Surrogate-model predictions for materials that may not exist (not first-principles results):

| Compound | Method | Remark | Young modulus [GPa] |
|---|---|---|---|
| glassy Si0.76Mg0.15B0.09O1.805 | ML-r²SCAN+rVV10 | a learned potential made the glass | 66 |